# Values estimated by a neural network for possibly hypothetical materials

Ca1 Ga2 O6 Zr1 [R3̄] by ML-r²SCAN => bulk modulus 136 GPa